Crystal	Theory	Remark	Interface separation energy [J m-2]
thallium(0001) on an yttrium oxyfluoride (0001) substrate	ML-r2SCAN+rVV10	this method failed a lab check	0.32
cobalt(0001) on a C-terminated Ti3AlC(111) substrate	ML-r2SCAN+rVV10	this method failed a lab check	4.64
iridium(111) on an Al-terminated Ti2AlN(0001) substrate	ML-r2SCAN+rVV10	this method failed a lab check	5.01
tantalum(110) on a ditungsten carbide (101) substrate	ML-r2SCAN+rVV10	this method failed a lab check	5.05